Estimates for ideal, clean interfaces

F-43m CdSe(111)A on P63/mmc LaSeF(0001) | ML-r2SCAN+rVV10 | ideal work of separation: 1.01 J/m2